ML estimates for known or invented materials:

[an ML model of the study of a defect (r2SCAN, against HSE06's band edges)] SrBaO2 (space group #166), point defect Cu_i (remark: further charges may be stable): defect's formation energy in mid-gap, under the growth that favours it = 2.29 eV
[ML-r2SCAN with HSE06 band edges] Ti2PtCa4O10 (space group #2), point defect V_Ca, in the growth regime where the defect forms most readily (remark: further charges may be stable): formation energy with Fermi level in mid gap = 1.07 eV